Machine-learning estimates, not calculations

When the rhombohedral MnTiO3(01-12)/SiO2(001) (P43212) interface is calculated with ML-predicted r2SCAN+rVV10, the work of interfacial separation is 2.69 J/m².